Output of a DFT surrogate.

When RuAl(110) on Sc2O3(110) (bixbyite structure) is calculated with ML-r2SCAN+rVV10 (remark: this method failed a lab check), the work of separation is 1.38 J/m².

When the (10-10) facet of Cr5B (#164) is calculated with ML-DFT-r2SCAN, the adsorption energy of H by r2SCAN is -0.97 eV.

We ran ML-HSE06 with spin–orbit coupling on GaAs0.875P0.125/GaAs0.375P0.625 on GaAs(110) (remark: this method failed a lab check) and found that its electron barrier from the first layer into the second is 0.14 eV.

We ran ML-DFT-r2SCAN on Ir5CuGa4 (P4/mmm) and found that its shear modulus is 89 GPa.

We ran ML-DFT-r2SCAN on Ni6Zn2N (#123) and found that its shear modulus is 73 GPa.

We ran ML-DFT-PBEsol on the (021) surface of PrRu2Al10 (Cmcm) and found that its work function is 4.10 eV.

When Pmc21 InGaN2(010) [wurtzite (10-10)] on R-3m RbNdO2(10-14) is calculated with ML-r2SCAN+rVV10 with HSE06 band edges (remark: 4f levels left out), the valence offset (film less substrate) is 1.27 eV.

When bilayer SnSe is calculated with ML-r2SCAN+rVV10 (remark: this method failed a lab check), the work of separation is 0.494 J/m².

When Pb2TiSnO6 (#146) is calculated with ML-DFT-r2SCAN (remark: without LO-TO splitting), the highest zone-center phonon is 735 cm⁻¹.

When C8H17N5O2 (P-1) is calculated with ML-r2SCAN+rVV10, the formation energy is -0.26 eV per atom.

We ran ML-r2SCAN+rVV10 on Pu2MgAg2I6F4 (#147) and found that its hole mass is 5.0 m_e.

When a germanium monovacancy in ordered GeSe0.875S0.125 (#2) is calculated with ML-DFT-HSE06 (remark: further charges may be stable), the transition level above valence band (0/-1) is 0.05 eV.

We ran ML-DFT-r2SCAN on Mg3(PO4)2·8H2O (#12) (remark: without LO-TO splitting) and found that its highest zone-center phonon is 3677 cm⁻¹.

When strontium vacancy (V_{Sr}) diffusion in NaSr2Ce4NbO15 (#115) (ion charge: 2, path: the easiest) is calculated with ML-r2SCAN on a learned potential's paths, the migration barrier is 2.10 eV.

When MoH4W3S3N9O (P21/c) is calculated with ML-DFT-HSE06, the estimated band gap is 1.35 eV.

We ran ML-r2SCAN+rVV10 with HSE06 band edges on a ζ-Fe2N-type W2C(010) contact to scheelite-type CaZnF4(101), lattice match 2 (remark: this method failed a lab check) and found that its electron barrier is 1.85 eV.